Rough figures, taken from calculations and perturbed at random.

For N on O's site next to Sn on Hf's site in monoclinic HfO2 (P21/c), the metastable transition level ε(2+/3+) measured down from the CBM at the approximate DFT-HSE06 level of theory is about 4.53 eV.
The approximate DFT-HSE06 functional places the partitioning energy (bulk Si0.5Ge0.5 minus bulk Si) for Sn in place of Ge or Si at the interface of Si0.5Ge0.5 on Si(111) (1.95×10¹⁴ per cm²) (remark: the alloy is an ordered stand-in) at about -0.03 eV.
This section concerns Mn migration by the vacancy mechanism in Ru (P63/mmc, hcp, on Ru's site, paired with a vacancy of Ru), whose barrier to long-range migration in three dimensions in approximate DFT-r2SCAN is about 2.2 eV.
Approximate DFT-r2SCAN puts the diffusional activation energy for vacancy-assisted diffusion of substitutional Re on Ni sites in Ni at 2.99 eV.
The Eb for neutral defects (positive = bound) obtained with approximate DFT-HSE06 for P on Si's site next to a vacancy of Si in 3C-SiC (F-43m) (remark: P_Si–v_Si can rearrange into a lower defect; v_Si can rearrange into a lower defect) is about 1.57 eV.
For the C–In complex (C(Ge)–In(Ge)) in Ge, the approximate DFT-HSE06 Eb for EF at the VBM (positive = bound) is 0.84 eV.
Evaluating the metastable transition level ε(2+/3+) measured down from the CBM for the vacancy–H complex (V(O)–H(i)) in InGaZnO4 (P2/m, long-range-ordered alloy) (remark: v_O–H_i(+3) may not be converged) with approximate DFT-HSE06 gives about -0.22 eV.
The approximate DFT-r2SCAN number for the Eb(sol–vac) (attraction positive) of vacancy-assisted diffusion of substitutional W on Ta sites in bcc Ta is 0.13 eV.
If you need the Eb for EF at the VBM (positive = bound) for F on C's site next to Ga on Si's site in 4H-SiC (P63mc), approximate DFT-HSE06 gives about 1.8 eV.
With exchange and correlation described by approximate DFT-r2SCAN, the barrier to long-range migration in three dimensions for interstitial In (In(i)) diffusion in garnet Y3Al5O12 (singly positive) is about 0.7 eV.
What does approximate DFT-r2SCAN give for the ΔE relative to the closest pair (lowest found, q = 0, d = 4.55 Å) of the Ge–N complex (Ge(In)–N(O)) in bixbyite In2O3? about 0.1 eV.
Approximate DFT-HSE06 migration barrier along [0 0 1] for vacancy-assisted diffusion of substitutional S on N sites in orthorhombic Si2N2O (doubly positive) (remark: At the highest saddle the closed shell isn't the lowest electronic state): about 4.72 eV.
Approximate DFT-r2SCAN | interstitial Cu at the Ge/Si(001) interface (at a coverage of 1.69 × 10¹⁴ atoms cm⁻²) (remark: another sort of site lies lower) | E_rel of an interstitial in bulk Si vs. the main interface site | about 0.01 eV
The approximate DFT-r2SCAN segregation energy E_seg from the Si0.5Ge0.5 interior for In in place of Ge or Si at the interface of Si0.5Ge0.5 on Si(110) (0.6×10¹⁴ per cm²) (remark: the alloy is an ordered stand-in) is about 0.03 eV.
The conduction-band edge of the film above that of the substrate that approximate r2SCAN+rVV10 with HSE06 band edges assigns to Sr4P2O(101)/Bi2Te2S(0001) is 2.0 eV.
